# Neural-network predictions for real and hypothetical materials (not first-principles results)

When Bi and Al on each other's sites in Ba2BiAlS5 in Cmc2_1, No. 36 (charge: 0) is calculated with ML-r2SCAN+rVV10, the ΔE for site exchange of a nearby atom pair is 1.10 eV.

When the S_Se–Se_S double antisite in monoclinic Sn4SeS3 in C2 (charge: 0) is calculated with ML-r2SCAN+rVV10, the ΔE for site exchange of a nearby atom pair is -0.12 eV.

When the Ag_Sr–Sr_Ag double antisite in tetragonal SrAg2V4O12 in P4/nbm (charge: 0) is calculated with ML-r2SCAN, the ΔE for site exchange of a nearby atom pair is 1.08 eV.

When I and Lu on each other's sites in PrLuO2I2 in P4mm (charge: 0) is calculated with ML-r2SCAN, the ΔE for site exchange of a nearby atom pair is 7.95 eV.

We ran ML-r2SCAN on F and O on each other's sites in FrPO2F2 in Pnma (charge: 0) and found that its ΔE for site exchange of a nearby atom pair is 0.09 eV.

We ran ML-r2SCAN on the Sb_Na–Na_Sb double antisite in rhombohedral Na4HgSb2 in R-3m (charge: 0) and found that its ΔE for site exchange of a nearby atom pair is 2.57 eV.

When the Pd_Fe–Fe_Pd double antisite in tetragonal FePd4Pt4 in I4/mmm (charge: 0) is calculated with ML-r2SCAN, the ΔE for site exchange of a nearby atom pair is 0.19 eV.

We ran ML-r2SCAN on the Ni_Y–Y_Ni double antisite in orthorhombic La12Y4Zn3NiN12 in Cmcm (charge: 0) and found that its ΔE for site exchange of a nearby atom pair is 3.86 eV.